Y4GaSbS9 [Aea2] / ML-DFT-r2SCAN / static dielectric constant 18.6
Ca2Y10Mn3O20 [R3m] / ML-r2SCAN+U and HSE06 / static dielectric constant 13.3
La2S2Se [R-3m] / ML-r2SCAN and r2SCAN+rVV10 / static dielectric constant 15.0
ordered Cd0.2Zn0.8Se [P3m1] / ML-DFT-r2SCAN / static dielectric constant 9.5
Y3Pb4W5O12F19 [C2/c] / ML-r2SCAN+U and HSE06 / static dielectric constant 17.1
As2Se2O [R-3m] / ML-r2SCAN and r2SCAN+rVV10 / static dielectric constant 172
Li4Ga4Ti2Nb4WO25 [P1] / ML-DFT-r2SCAN / static dielectric constant 36.0
Ga4SnS8 [R3m] / ML-HSEsol / static dielectric constant 12.2
MgGaHfN3 [Cc] / ML-DFT-r2SCAN / static dielectric constant 10.9
SrGa2Sb2S [P63mc] / ML-r2SCANh / static dielectric constant 13.0
CaMnHfO4 [Pmc21] / ML-r2SCAN+U and HSE06 / static dielectric constant 23.0
NdTbGaInO6 [P21] / ML-DFT-HSE06 / static dielectric constant 19.1
MgFeGaO4 [P4122] / ML-r2SCAN+U and HSE06 / static dielectric constant 11.4
Sc4In2O9 [P-3c1] / ML-PBE0 / static dielectric constant 15.8
NiGeO3 [C2/c] / ML-r2SCAN+U and HSE06 / static dielectric constant 8.2
TiHfO4 [P3] / ML-DFT-r2SCAN / static dielectric constant 34.9